About these data: all values are estimated by a machine-learned model of the named method and are neither calculated nor measured. Some random noise has been added.

For boron on a host lattice site at the junction of Ir and Ge(100) (remark: an idealized interface), we find the ML-estimated r2SCAN dopant segregation energy to be about -0.8 eV.
With exchange and correlation described by ML-estimated r2SCAN, the interfacial segregation energy (energy at the preferred interface site, taking the semiconductor interior as zero) for the O_i defect at the interface that Ge(100) forms with Hf2Si (remark: an idealized interface) is -2.6 eV.
In the case of Hf5Si3 (Mn5Si3 type) on Si(111) with one selenium atom in place of a host Si atom at the interface (remark: an idealized interface), the best-site segregation energy (interface minus semiconductor interior) from ML-estimated r2SCAN is about -2.1 eV.
In ML-estimated r2SCAN, the interface segregation energy (referenced to the dopant inside the semiconductor, negative if the best interface site attracts it) associated with gallium on the Si sublattice placed at the TiRu-on-Si(100) interface (remark: an idealized interface) is about -1.0 eV.
Density functional theory with ML-estimated r2SCAN puts the segregation energy (final minus initial energy as the dopant leaves the semiconductor interior for the best interface site) for the NiSi/Ge(111) heterointerface hosting one ruthenium atom in an interstitial position (remark: an idealized interface) at -2.66 eV.
If you need the interface segregation energy for a substitutional nitrogen atom at the interface that Si(111) forms with RhSn (relaxed from COD 1538742) (remark: an idealized interface), ML-estimated r2SCAN gives about -1.9 eV.
For substitutional carbon placed at the Mo3Ge-on-Si(100) interface (remark: an idealized interface), ML-estimated r2SCAN gives the bulk-to-interface transfer energy (dopant energy at the best interface site minus that in the semiconductor) as -0.27 eV.
ML-estimated r2SCAN segregation energy (energy change on moving the dopant from inside the semiconductor to its most stable interface site) for the N_i defect in the interfacial region of Y2Zr2O7/Si3Ge(001) (remark: an idealized interface; a learned potential made the glass): -0.9 eV.
The ML-estimated r2SCAN prediction for the best-site segregation energy of the HfN/Si(111) interface with the chromium interstitial (remark: an idealized interface) is -0.5 eV.
The dopant segregation energy (best interface site relative to the semiconductor interior, negative if the interface is preferred) obtained with ML-estimated r2SCAN for beryllium on a host lattice site at the boundary between SiGe(110) and a film of Ta (remark: an idealized interface) is -1.52 eV.
[ML-estimated r2SCAN] The interfacial dopant segregation energy for one chlorine atom in an interstitial position placed at the SiN0.52O1.22-on-Si(100) interface (remark: an idealized interface; a learned potential made the glass) is about -4.13 eV.
